Output of a DFT surrogate for materials that may not exist (not first-principles results):

Compound & Space group & Case & Functional & Result \\
\hline
LaEr₂MgGaSn₂Pt₂ & P1, #1 & - & ML-DFT (r2SCAN) & shear modulus μ 42.9 GPa \\
SrY2Au & Cmcm & Y and Sr on each other's sites, charge: 0 & ML-DFT (r2SCAN) & defect formation energy E_form of a closely spaced antisite pair 0.43 eV \\